Properties predicted by machine learning for real and hypothetical materials:

## Rb₂ZnPd₂O₆ (C2/m)
ML-r²SCAN results
CBM effective mass: 2.0 m₀

## ordered Cs₀.₇₅K₀.₂₅HOsI₆ (Cmm2)
ML-r2SCAN+rVV10 results
CBM effective mass: 4 m₀

## Tl3Sr2USe6 (C2/m)
ML-r2SCAN+rVV10 results
CBM effective mass: 7 m₀

## BaSiAs₂ (I4̄2d)
ML-r2SCAN+rVV10 results
CBM effective mass: 0.4 m₀

## NH₄CoBr₃ (P1̄)
ML-r2SCAN+U+rVV10 results
CBM effective mass: 18 m₀

## PbGaBrCl2 (P21/m)
ML-r2SCAN+rVV10 results
CBM effective mass: 0.8 m₀

## TlZnI₃ (P1)
ML-r2SCAN+rVV10 results
CBM effective mass: 0.8 m₀

## Rb₂HgI₂Cl₂ (P2₁/m)
ML-r2SCAN+rVV10 results
CBM effective mass: 0.6 m₀

## AgWAsO₆ (Ima2)
ML-r²SCAN results
CBM effective mass: 1.4 m₀

## Cs₂P₂O₆·H₂O (Pbcm)
ML-r²SCAN results
CBM effective mass: 0.5 m₀

## C₃₀H₃₆F₂V₂O₄ (P1̄)
ML-r2SCAN+rVV10 results
CBM effective mass: 21 m₀

## ordered Sc₂Te₁.₅S₁.₅ (Pnma)
ML-r2SCAN+D4, without spin-orbit coupling results
CBM effective mass: 1.1 m₀

## CsAu(TeO₄)₂ (P2₁/c)
ML-r²SCAN results
CBM effective mass: 1.8 m₀

## BaIn₂GeO₆ (C2/c)
ML-r2SCAN+rVV10 results
CBM effective mass: 0.4 m₀

## NaPuSi₂O₈ (I4̄)
ML-r²SCAN results
CBM effective mass: 14 m₀

## (H₃O)₂RbAlF₆ (Pa3̄)
ML-r²SCAN results
CBM effective mass: 0.5 m₀

## Ca3Mo2N6 (Imm2)
ML-r²SCAN results
CBM effective mass: 1.1 m₀

## Rb3AlAs2 (P21/c)
ML-r²SCAN results
CBM effective mass: 0.23 m₀

## Cs₃In₂GaH₂Br₁₄ (P6̄m2)
ML-r2SCAN+rVV10 results
CBM effective mass: 0.6 m₀

## ZnMnGa₄S₈ (C2)
ML-r²SCAN results
CBM effective mass: 0.5 m₀

## HgTl₂S₄ (I4̄)
ML-r2SCAN+rVV10 results
CBM effective mass: 0.13 m₀

## KRbAuF6 (Cm)
ML-r²SCAN results
CBM effective mass: 11 m₀

## NiP2O6 (C2/c)
ML-r²SCAN results
CBM effective mass: 22 m₀

## Tl2BiSb3Se6 (P-3m1)
ML-r²SCAN results
CBM effective mass: 0.17 m₀